Neural-network predictions for possibly hypothetical materials (not calculations)

Ba2CaTeO6 (No. 14) was studied in ML-DFT-r2SCAN (remark: without LO-TO splitting), where its highest-frequency Γ mode without LO–TO splitting equals 749 1/cm.
K2PdF5·H2O (Cmcm) was studied in ML-r²SCAN+U+rVV10 (remark: without LO-TO splitting), where its highest-frequency Γ mode without LO–TO splitting equals 3775 1/cm.
NiMoO4 (C2/m) was studied in ML-DFT-r2SCAN (remark: without LO-TO splitting), where its highest-frequency Γ mode without LO–TO splitting equals 964 1/cm.
Within ML-DFT-r2SCAN, Nd3Si2O8Cl (No. 119) (remark: without LO-TO splitting) is found to have a highest-frequency Γ mode without LO–TO splitting of 980 1/cm.